Rough figures, taken from calculations and perturbed at random

When a single N atom replacing O immediately neighbouring an interstitial Na atom in alpha-quartz SiO2 (space group P3221) is calculated with approximate HSE06 (remark: the host may rearrange around N_O–Na_i(-2); some electrons of N_O–Na_i(-2) may be the host's own; the host may rearrange around Na_i(-1)), the binding energy of the complex formed via N_O(-1) + Na_i(-1) → N_O–Na_i(-2) is 0.11 eV.
When a single Be atom replacing Si adjacent to the Cl-on-C substitution in 4H-SiC is calculated with approximate HSE06, the binding energy (positive if they attract) (Fermi level at the valence band's top) is 3.35 eV.
When Al on the Zr site next to an Y atom occupying a Hf site in HfZrO4 (space group Pc) (an ordered alloy) is calculated with approximate HSE06, the charge-neutral pair binding energy is 1.35 eV.
We ran approximate HSE06 on a complex of Al substituting for Ga and a Zn_Ga substitution in β-Ga2O3 (space group C2/m) and found that its binding energy of the pair in charge state +1 is 0.2 eV.